Surrogate-model predictions for known or invented materials:

ML-r²SCAN with HSE06 band edges gives the Sc2Sb/4H-SiC(000-1) contact (remark: this method failed a lab check) a Schottky barrier to the conduction band of 1.2 eV. ML-r²SCAN predicts that KScSiS4 [P1] has a modulus of elasticity in shear of 15 GPa.